{"compound": "GeAlP", "space_group": "P21", "method": "ML-HSE06", "predicted minimum direct band gap [eV]": 1.67}
{"compound": "NH4Rb6Na4Cs4Be6AlF30", "space_group": "Cm", "method": "ML-HSE06", "predicted minimum direct band gap [eV]": 8.10}
{"compound": "BiTaO4", "space_group": "I41/a", "method": "ML-HSE06", "predicted minimum direct band gap [eV]": 4.70}
{"compound": "Rb2Ni2UTe4", "space_group": "P-1", "method": "ML-r2SCAN+rVV10", "predicted minimum direct band gap [eV]": 0.34}
{"compound": "Ge2H7N3S", "space_group": "C2/c", "method": "ML-r2SCAN+rVV10", "predicted minimum direct band gap [eV]": 3.64}
{"compound": "La3YO6", "space_group": "R-3", "method": "ML-r2SCAN+rVV10", "predicted minimum direct band gap [eV]": 4.47}
{"compound": "Rb12CuMo4O18", "space_group": "Cmc21", "method": "ML-r2SCAN+U", "predicted minimum direct band gap [eV]": 1.08}
{"compound": "BaCrIrO6", "space_group": "P-31c", "method": "ML-HSE06", "predicted minimum direct band gap [eV]": 1.31}
{"compound": "CsKSiS3", "space_group": "Cc", "method": "ML-HSE06", "predicted minimum direct band gap [eV]": 4.21}
{"compound": "Mg3Be3Al2Te9", "space_group": "P-3", "method": "ML-r2SCAN", "predicted minimum direct band gap [eV]": 2.13}
{"compound": "double perovskite strontium yttrium niobate", "method": "ML-HSE06", "predicted minimum direct band gap [eV]": 4.92}
{"compound": "ZnMnCr4O8", "space_group": "F-43m", "method": "ML-HSE06", "predicted minimum direct band gap [eV]": 4.09}
{"compound": "Mn2TaSbO6", "space_group": "P21/c", "method": "ML-r2SCAN+U", "predicted minimum direct band gap [eV]": 2.45}
{"compound": "HfBa2F8", "space_group": "C2/m", "method": "ML-GW (G₀W₀@r2SCAN)", "predicted minimum direct band gap [eV]": 9.52}
{"compound": "Li4RbIO6", "space_group": "Cmm2", "method": "ML-r2SCAN", "predicted minimum direct band gap [eV]": 3.04}
{"compound": "SiBr2F2", "space_group": "C2/c", "method": "ML-r2SCAN+rVV10", "predicted minimum direct band gap [eV]": 5.50}
{"compound": "ZnTlAlSiAs4", "space_group": "I-4", "method": "ML-r2SCAN+rVV10", "predicted minimum direct band gap [eV]": 0.84}
{"compound": "ordered Rb0.5K0.5F", "space_group": "R-3m", "method": "ML-r2SCAN", "predicted minimum direct band gap [eV]": 6.79}
{"compound": "Y3BC3", "space_group": "Cmcm", "method": "ML-HSE06", "predicted minimum direct band gap [eV]": 0.85}
{"compound": "Cs3SmP2S8", "space_group": "Cm", "method": "ML-HSE06", "remark": "4f levels left out", "predicted minimum direct band gap [eV]": 3.33}
{"compound": "C9H10O2", "space_group": "P2_1", "method": "ML-r2SCAN+rVV10", "predicted minimum direct band gap [eV]": 3.78}
{"compound": "SrCaThCl4F4", "space_group": "C2/m", "method": "ML-HSE06", "predicted minimum direct band gap [eV]": 6.53}
{"compound": "LaMnI2", "space_group": "C2/m", "method": "ML-HSE06", "predicted minimum direct band gap [eV]": 1.11}
{"compound": "bismuth thiophosphate (BiPS4)", "space_group": "P222", "method": "ML-r2SCAN+rVV10", "predicted minimum direct band gap [eV]": 2.13}